Machine-learning estimates, not calculations

Crystal; Theory; Remark; W_sep [J m-2]
P6/mmm YSi2(10-10) on Pm-3m BaSnO3(110); estimated r2SCAN+rVV10; this method failed a lab check: work of separation; 1.87
YZn(110)/Dy2O3(110) junction; estimated r2SCAN+rVV10; this method failed a lab check: work of separation; 1.81
Ba2TiO4(010)/tetragonal BaTiO3(100) junction; estimated r2SCAN+rVV10; -; 1.24
Fe3Al(100)/cubic SrZrO3(100) junction; estimated r2SCAN+rVV10; this method failed a lab check: work of separation; 2.27
Ba2ZnN2(110)/TiCoSb(110) junction; estimated r2SCAN+rVV10; -; 1.73
CoPt(001)/AuSn(0001) junction; estimated r2SCAN+rVV10; -; 3.35
Y2C3(100)/NaCl(100) junction; estimated r2SCAN+rVV10; this method failed a lab check: work of separation; 0.51
I4/mcm Ni2B(101) on Cmcm NiB(111); estimated r2SCAN+rVV10; -; 4.76
I4/mcm Ir3Si(101) on Fm-3m Au(100); estimated r2SCAN+rVV10; -; 3.03
P4/mmm FePt(001) on P21/m ZrSe3(001); estimated r2SCAN+rVV10; this method failed a lab check: work of separation; 2.04
Rh2P(110)/V6Si5(011) junction; estimated r2SCAN+rVV10; -; 3.42
P-3m1 Ti2O(01-11) on Pmmn Cu3Al(100); estimated r2SCAN+rVV10; -; 3.08